Rough figures, taken from calculations and perturbed at random

{"compound": "low quartz (SiO₂)", "system": "Hf-P pair (Hf_Si–P_Si)", "method": "approximate HSE06", "pair binding energy for EF at the VBM (positive means attraction) [eV]": 0.2}
{"compound": "rutile TiO₂", "system": "Na diffusing interstitially, singly positive", "method": "approximate r2SCAN", "migration barrier along [0 0 1] [eV]": 0.5}
{"compound": "zinc-blende SiGe", "system": "B-B pair (B_Ge–B_Si), long-range-ordered alloy", "method": "approximate HSE06", "remark": "B_Si(-1) can rearrange into a lower defect", "pair binding energy for neutral pair from neutral constituents (positive means attraction) [eV]": -0.78}
{"compound": "cubic Y2O3", "space_group": "Ia-3", "system": "Hf on Y's site next to Zr on Y's site", "method": "approximate HSE06", "pair binding energy for neutral pair from neutral constituents (positive means attraction) [eV]": 0.05}
{"compound": "wurtzite AlN", "space_group": "P63mc", "system": "C on N's site next to Zr on Al's site", "method": "approximate HSE06", "remark": "at or just beyond a band edge in HSE06", "(-/2-) defect level above the top of the valence band [eV]": 5.69}
{"compound": "4H-SiC", "system": "Ga-O pair (Ga_Si–Oᵢ)", "method": "approximate HSE06", "pair binding energy for Ga_Si⁻ + Oᵢ⁰ -> (Ga_Si-Oᵢ)⁻ (positive means attraction) [eV]": 0.25}
{"compound": "ZrHfO₄", "space_group": "#7", "system": "La-H pair (La_Hf–Hᵢ), long-range-ordered alloy", "method": "approximate HSE06", "(0/2-) defect level below the bottom of the conduction band [eV]": 1.7}
{"compound": "wurtzite GaN", "space_group": "P63mc", "system": "Mn on Ga's site next to P on N's site", "method": "approximate HSE06", "(+/0) defect level below the bottom of the conduction band [eV]": 1.58}
{"compound": "cubic diamond (C)", "system": "S-H pair (S_C–Hᵢ)", "method": "approximate HSE06", "pair binding energy for S_C⁰ + Hᵢ⁻ -> (S_C-Hᵢ)⁻ (positive means attraction) [eV]": 1.44}
{"compound": "sinoite (Si₂N₂O)", "system": "F-vacancy pair (F_O–v_O)", "method": "approximate HSE06", "pair binding energy for F_O⁻ + v_O⁰ -> (F_O-v_O)⁻ (positive means attraction) [eV]": 0.29}
{"compound": "rock-salt MgO", "system": "Li-Sc pair (Li_Mg–Sc_Mg)", "method": "approximate HSE06", "remark": "at or just beyond a band edge in HSE06", "(0/-) defect level above the top of the valence band [eV]": 6.81}
{"compound": "diamond-cubic Ge", "system": "B-vacancy complex (B_Ge–v_Ge)", "method": "approximate HSE06", "pair binding energy for EF at midgap (positive means attraction) [eV]": -0.22}
{"compound": "alpha-Al2O3", "space_group": "R-3c", "system": "Ge on Al's site next to Zn on Al's site", "method": "approximate HSE06", "(2+/+) defect level above the top of the valence band [eV]": 0.19}
{"compound": "zinc-blende GaAs", "space_group": "F-43m", "system": "Zn on Ga's site next to Zn on Ga's site", "method": "approximate HSE06", "pair binding energy for neutral pair from neutral constituents (positive means attraction) [eV]": 0.31}
{"compound": "BN", "space_group": "F-43m", "system": "Mg on B's site next to Si on B's site", "method": "approximate HSE06", "pair binding energy for EF at the VBM (positive means attraction) [eV]": 0.25}
{"compound": "2H-WSe₂", "system": "vacancy-H pair (v_W–Hᵢ)", "method": "approximate HSE06", "(0/-) defect level above the top of the valence band [eV]": 0.7}
{"compound": "bcc Mo", "system": "Ta–vacancy pair moving on the Mo sublattice", "method": "approximate r2SCAN", "3D migration energy barrier Em [eV]": 1.39}
{"compound": "Si", "space_group": "Fd-3m", "system": "Al migration by the vacancy mechanism, diamond-cubic, on Si's site, paired with a vacancy of Si, charge 0, unpaired electrons: 1", "method": "approximate r2SCAN", "3D migration energy barrier Em [eV]": 1.65}
{"compound": "m-HfO₂", "system": "W-vacancy pair (W_Hf–v_Hf)", "method": "approximate HSE06", "remark": "W_Hf–v_Hf can rearrange into a lower defect", "(2-/3-) defect level below the bottom of the conduction band [eV]": 2.04}
{"compound": "α-SnO", "system": "In-In pair (In_Sn–In_Sn)", "method": "approximate HSE06", "pair binding energy for In_Sn⁻ + In_Sn⁻ + 2 h⁺ -> (In_Sn-In_Sn)⁰ (positive means attraction) [eV]": 1.05}
{"compound": "beta-Si3N4", "space_group": "P63/m", "system": "O on N's site next to a vacancy of N", "method": "approximate HSE06", "remark": "the host may rearrange around O_N–v_N(-4); O_N–v_N(-4) may not be converged; the host may rearrange around O_N(-3); some electrons of O_N(-3) may be the host's own", "pair binding energy for O_N³⁻ + v_N⁻ -> (O_N-v_N)⁴⁻ (positive means attraction) [eV]": 0.94}
{"compound": "ZnGaInO₄", "space_group": "#10", "system": "missing O atom (v_O), long-range-ordered alloy", "method": "approximate HSE06", "(2+/0) defect level above the top of the valence band [eV]": 2.53}
{"compound": "cubic BAs", "space_group": "F-43m", "system": "Si on B's site next to Si on B's site", "method": "approximate HSE06", "pair binding energy for neutral pair from neutral constituents (positive means attraction) [eV]": 0.05}
{"compound": "monoclinic ZrO₂", "system": "Sc-on-Zr substitution (Sc_Zr)", "method": "approximate HSE06", "(0/-) defect level below the bottom of the conduction band [eV]": 4.59}